Surrogate-model predictions

F4̄3m TbNiSb(110) with a P6₃/mmc zinc(0001) overlayer by ML-predicted r²SCAN+rVV10 (remark: this method failed a lab check: work of separation) → ideal work of separation (W_sep) 1.54 J/m²
I4̄3d Cu₁₅Si₄(110) with a Pm3̄n trimolybdenum silicide (110) overlayer by ML-predicted r²SCAN+rVV10 → ideal work of separation (W_sep) 4.37 J/m²
I4/m Ti5Se4(110) on I4/mmm Sr2TiO4(001) by ML-predicted r²SCAN+rVV10 (remark: this method failed a lab check: work of separation) → ideal work of separation (W_sep) 0.87 J/m²
Pm3̄m Sr₃SnO(110) with a Pnma titanium monosilicide (110) overlayer by ML-predicted r²SCAN+rVV10 → ideal work of separation (W_sep) 1.55 J/m²
P41212 SiO2(001) on P2/c ScNbO4(110) by ML-predicted r²SCAN+rVV10 → ideal work of separation (W_sep) 2.28 J/m²
Cmce Bi₂TeO₆(010) with a P6/mmm scandium diboride (112̄0) overlayer by ML-predicted r²SCAN+rVV10 (remark: this method failed a lab check: work of separation) → ideal work of separation (W_sep) 4.15 J/m²
P6₃/mmc PtSn(101̄1) with a Pm3̄m TiRu(100) overlayer by ML-predicted r²SCAN+rVV10 → ideal work of separation (W_sep) 4.19 J/m²
I4/mcm KN3(112) on Pnma Sn2S3(001) by ML-predicted r²SCAN+rVV10 → ideal work of separation (W_sep) 0.28 J/m²
F4̄3m gallium antimonide (110) with a Fd3̄m TiW(100) [bcc (100)] overlayer by ML-predicted r²SCAN+rVV10 (remark: this method failed a lab check: work of separation) → ideal work of separation (W_sep) 2.71 J/m²
P2/c scandium niobate (010) with a Pbcn ditungsten carbide (010) overlayer by ML-predicted r²SCAN+rVV10 (remark: this method failed a lab check: work of separation) → ideal work of separation (W_sep) 2.78 J/m²
Pnma SrNbO3(100) on Im-3m V(110) by ML-predicted r²SCAN+rVV10 → ideal work of separation (W_sep) 2.88 J/m²
P6₃/m praseodymium bromide (101̄1) with a Pm3̄m barium stannate (100) overlayer by ML-predicted r²SCAN+rVV10 → ideal work of separation (W_sep) 0.75 J/m²
Pm3̄m TiRe(100) with a Pm3̄m TiTc(110) overlayer by ML-predicted r²SCAN+rVV10 → ideal work of separation (W_sep) 5.58 J/m²
I4/mmm indium(001) with a Pm3̄m ThRh₃(110) overlayer by ML-predicted r²SCAN+rVV10 → ideal work of separation (W_sep) 3.5 J/m²
Fm3̄m sodium bromide (110) with a P6₃/mmc magnesium(0001) overlayer by ML-predicted r²SCAN+rVV10 (remark: this method failed a lab check: work of separation) → ideal work of separation (W_sep) 0.22 J/m²
P63/mmc Nb4AlC3(0001) on P63mc GaN(11-20) by ML-predicted r²SCAN+rVV10 (remark: this method failed a lab check: work of separation) → ideal work of separation (W_sep) 2.98 J/m²
Pm-3m TbZn(110) on Fddd TiGe2(010) by ML-predicted r²SCAN+rVV10 → ideal work of separation (W_sep) 2.29 J/m²
P4/mmm MnPd(110) with a Fm3̄m gold(100) overlayer by ML-predicted r²SCAN+rVV10 → ideal work of separation (W_sep) 3.02 J/m²
Pm3̄m barium stannate (100) with a P3̄m1 tantalum hemicarbide (101̄0) overlayer by ML-predicted r²SCAN+rVV10 (remark: this method failed a lab check: work of separation) → ideal work of separation (W_sep) 3.27 J/m²
P6₃mc zinc oxide (101̄0) with a Pm3̄m trinickel silicide (100) overlayer by ML-predicted r²SCAN+rVV10 (remark: this method failed a lab check: work of separation) → ideal work of separation (W_sep) 2.15 J/m²
Immm Rb₂PtS₂(001) with an Imm2 Cu₂SnTe₃(010) overlayer by ML-predicted r²SCAN+rVV10 (remark: this method failed a lab check: work of separation) → ideal work of separation (W_sep) 0.39 J/m²
Mo(110) on BaO-ended BaZrO3(001) (cubic perovskite structure) by ML-predicted r²SCAN+rVV10 (remark: this method failed a lab check: a work of adhesion's change between two substrates) → separation work 0.86 J/m²
I4/mcm Ta5Si3(101) on I4/mmm KAgO(101) by ML-predicted r²SCAN+rVV10 (remark: this method failed a lab check: work of separation) → ideal work of separation (W_sep) 2.04 J/m²
P6₃/mmc boron nitride (0001) with a P2₁3 rhodium silicide (111) overlayer by ML-predicted r²SCAN+rVV10 (remark: this method failed a lab check: work of separation) → ideal work of separation (W_sep) 0.63 J/m²